Estimated by a model fitted to DFT

formula	space group	case	method	E_bind for (N_O–Sn_Al)^• formed from N_O^× + Sn_Al^• (energy released on pairing) [eV]
alpha-alumina	R-3c	complex of a tin dopant on an aluminum site and a nitrogen dopant on an oxygen site	ML-estimated HSE06 hybrid DFT	0.31